Machine-learning estimates, not calculations

Within estimated HSE06, interstitial Li next to interstitial N in α-quartz SiO2 (P3221) is found to have a binding energy of the complex for ($\mathrm{Li_{i}}$-$\mathrm{N_{i}}$)$^{1+}$ formed from $\mathrm{Li_{i}}^{1+}$ + $\mathrm{N_{i}}^{0}$ (isolated defects minus complex) of 0.41 eV. Within ML-predicted HSE06, a rhenium substitutional on molybdenum next to a tantalum substitutional on molybdenum in molybdenite (MoS$_2$) (P6$_3$/mmc, No. 194) is found to have a binding energy of the complex for E$_F$ at midgap (isolated defects minus complex) of 0.36 eV. Within ML-predicted HSE06, a magnesium substitutional next to a copper interstitial defect in cubic diamond (C) (remark: shallow levels aren't counted) is found to have a (0/1−) level relative to the valence band maximum of 2.34 eV. A fluorine substitutional on antimony next to a nickel interstitial defect in zinc-blende GaSb (F$\bar{4}$3m, No. 216) was studied in ML-predicted HSE06 (remark: shallow levels aren't counted), where its (0/2−) level's depth below the conduction band minimum equals 0.17 eV. A scandium substitutional on gallium next to a titanium substitutional on gallium in wurtzite GaN (P6$_3$mc, No. 186) was studied in ML-predicted HSE06, where its binding energy of the complex for ($\mathrm{Sc_{Ga}}$-$\mathrm{Ti_{Ga}}$)$^{0}$ formed from $\mathrm{Sc_{Ga}}^{0}$ + $\mathrm{Ti_{Ga}}^{0}$ (isolated defects minus complex) equals 0.13 eV. A gallium substitutional on aluminum next to a nickel interstitial defect in w-AlN was studied in ML-HSE06 (remark: shallow levels aren't counted), where its (0/1−) level's depth below the conduction band minimum equals 0.15 eV. In on Ge's site next to interstitial H in zinc-blende SiGe (F-43m) (an ordered alloy) was studied in ML-HSE06 (remark: shallow levels aren't counted), where its (0/2−) level relative to the valence band maximum equals 0.99 eV. Fe migration by the interstitial mechanism in SiC (F-43m) (3C, charge +1) was studied in ML-estimated r2SCAN, where its migration barrier equals 2.51 eV.